Surrogate-model predictions

estimated r2SCAN+rVV10 gives I4/mcm Ir3Si(101) grown on P6_3/mmc Tl(0001) a work of separation of 2.18 J/m². estimated r2SCAN+rVV10 predicts that Im-3m Mo(111) grown on Pm-3m PrMg(100) has a work of separation of 3.25 J/m². estimated r2SCAN+rVV10 gives Pm-3m TiRu(110) on Pm-3m Na3OCl(100) (remark: this method failed a lab check: work of separation) a work of separation of 1.96 J/m². estimated r2SCAN+rVV10 gives P4/nmm Ta2Se(001) on P4132 Ta3Al2C(100) a work of separation of 1.38 J/m². estimated r2SCAN+rVV10 gives P6_3/mmc PdTe(10-10) grown on P6_3/mmc LiO(10-10) (remark: this method failed a lab check: work of separation) a work of separation of 0.3 J/m². estimated r2SCAN+rVV10 gives Pm-3m LaCd(111) on R-3m MgB9N(0001) (remark: this method failed a lab check: work of separation) a work of separation of 2.55 J/m². estimated r2SCAN+rVV10 gives Pa-3 CuS2(100) grown on Fd-3m SrPd2(100) a work of separation of 2.05 J/m². estimated r2SCAN+rVV10 predicts that Pm-3m LuPd(111) on F-43m AlAs(111)B (remark: this method failed a lab check: work of separation) has a work of separation of 2.44 J/m². estimated r2SCAN+rVV10 predicts that P4/nmm LaSF(001) grown on R-3m NaErS2(10-14) has a work of separation of 1.02 J/m². estimated r2SCAN+rVV10 gives C2/m NbAs2(20-1) grown on Fm-3m HoN(100) (remark: this method failed a lab check: work of separation) a work of separation of 1.13 J/m². estimated r2SCAN+rVV10 predicts that Ce(111) on a Ti-terminated Ti5Si3(0001) substrate (remark: this method has passed no lab check, and failed one on pairs that react) has a work of separation of 2.65 J/m². estimated r2SCAN+rVV10 gives Pnnm RuSb2(110) grown on I4/mmm Rb2CaH4(001) a work of separation of 0.47 J/m².